Properties predicted by machine learning for real and hypothetical materials

Q: What does ML-DFT-r2SCAN give for CGeO4 (I4_1/a) (300 K)?
A: The 90% thermal conductivity accumulation frequency is 187 1/cm.